Estimates, from a fitted model

Take the ML-estimated thermal conductivity of W₂ErNaO₈ to be 4.5 W m⁻¹ K⁻¹.
Exercise 4. Use the fact that the ML-estimated thermal conductivity of Hf₂Tb₂S₇ is 2.1 W/(m K).
CuMgSi₂O₆'s room-temperature ML-estimated thermal conductivity is 3.34 W/mK.
Assume the ML-estimated thermal conductivity κ of trirubidium phosphide is 0.67 W/mK.